# Properties predicted by machine learning for known or invented materials

Compound, Functional, Remark, Work of separation [J/m²]
film of Al3Sc (111) on α-MoB-structured WB (112), ML-r2SCAN+rVV10, this method failed a lab check, 3.1
TiN(001) on YPO4(100) (zircon structure), ML-r2SCAN+rVV10, this method failed a lab check, 0.8
film of NiAl (110) on rutile-structured RuO2 (110), ML-r2SCAN+rVV10, this method failed a lab check, 2.6
Fe(110) on C(0001) (graphite structure), ML-r2SCAN+rVV10, this method failed a lab check, 0.7
film of Ag (001) on C40-structured NbSi2 (0001), ML-r2SCAN+rVV10, this method failed a lab check, 2.3
La(111) on TaN-ended Ta2N(11−21) (ε-Fe2N structure), ML-r2SCAN+rVV10, this method failed a lab check, 2.8
Zn(0001) on ReB2(11−20) (rhenium diboride structure), ML-r2SCAN+rVV10, this method failed a lab check, 2.9
film of Cu3Au (111) on cubic perovskite-structured KTaO3 (110), ML-r2SCAN+rVV10, this method failed a lab check, 0.7
film of Na (110) on Ti-terminated 312 MAX-structured Ti3AlC2 (0001), ML-r2SCAN+rVV10, this method failed a lab check, 1.4
film of W (110) on zircon-structured YVO4 (100), ML-r2SCAN+rVV10, this method failed a lab check, 1.4
film of Bi (0001) on ilmenite-structured ZnTiO3 (0001), ML-r2SCAN+rVV10, this method failed a lab check, 0.5
film of Mo (110) on MnP-structured PtSi (210), ML-r2SCAN+rVV10, this method failed a lab check, 3.8